Hi all, just a reminder that the ML-estimated index of refraction of BaCl2(H2S)2 is 1.60.
Hi all, just a reminder that the ML-estimated index of refraction of BaZn7Se8 is 2.49.
Hi all, just a reminder that the ML-estimated index of refraction of Mo0.04W0.96S2 is 3.49.
Hi all, just a reminder that the ML-estimated index of refraction of K4Ga2Si8O21 is 1.51.
Hi all, just a reminder that the ML-estimated index of refraction of InCrF4 is 1.73.
Hi all, just a reminder that the ML-estimated index of refraction of Rb2Cu0.94Sr0.06Cl4H4O2 is 1.62.